{"formula": "interface between crystalline TiN and HfO2", "xc": "ML-r2SCAN meta-GGA", "remark": "a learned potential made the glass", "work of separation W_sep without relaxation [J m-2]": 1.80}
{"formula": "interface between SnTa and SiO2", "xc": "ML-r2SCAN meta-GGA", "remark": "a learned potential made the glass", "work of separation W_sep without relaxation [J m-2]": 0.10}